Within ML-r2SCAN+D3, amorphous As51S49 (remark: a learned potential made the glass) is found to have a formation energy of -0.03 eV/atom.
Hafnium replacing tin in SnS2 in No. 164 (in the growth that favours it most) was studied in ML-r2SCAN+rVV10 with HSE06 band edges (remark: further charges may be stable), where its formation energy (EF = Eg/2) equals 0.25 eV.
ScKF4 in No. 88 was studied in ML-DFT (r2SCAN), where its modulus of rigidity (G) equals 18.6 GPa.
A neutral strontium monovacancy in AlPt2Sr2 in No. 43 (Sr-rich) was studied in ML-DFT (r2SCAN), where its E_f equals 2.08 eV.